Estimates, from a fitted model

# ML-estimated bandgap [electronvolts]; ML-estimated energy of formation [eV atom⁻¹]; ML-estimated bulk modulus [GPa]; ML-estimated atomic volume [Å³ per atom]
BaCuAsSe3 1.64 -0.9 32.4 26.5
Cr₂Ge₀.₁S₂.₉ 1.06 -0.9 76 16.73
KEu₀.₉₅Nd₀.₀₅GeS₄ 1.73 -1.4 28.1 25.5
RbMnZn₃Sb₃ (rubidium manganese zinc antimonide) 0.56 -0.28 32.3 26.7
Rb₀.₄K₁.₆SnAs₂S₆ 1.96 -0.69 21.7 26.0
Ca₃Tl₄W₂Cl₁₈ (calcium thallium tungsten chloride) 2.25 -1.6 18.8 28.2
ONBr 2.93 0.08 8.7 21.5
AlAgGe3S8 2.89 -0.61 31.9 22.9
LiMgP0.9V0.1O4 4.39 -2.8 94 10.23
NaGaSe₂ (sodium gallium selenide) (space group C2/c) 2.84 -1.0 30.2 24.9
Cu₀.₈Ag₀.₂Hg₂GaTe₄ 0.41 -0.24 43.4 30.2
Sr3MoO6 (space group P21/c) 2.80 -2.9 113 14.52
CsTiPO₅ (space group Pna2₁) 3.33 -2.9 80 14.70
Cd₃.₆Hg₀.₄GeS₆Co₀.₀₀₅ 2.40 -0.64 46.3 23.5
Mn₀.₈₉Fe₀.₁₁Al₂O₄ (manganese iron aluminum oxide) 4.44 -3.1 200 9.91
CdCr₄Sb₄Se 0.42 -0.17 66 22.5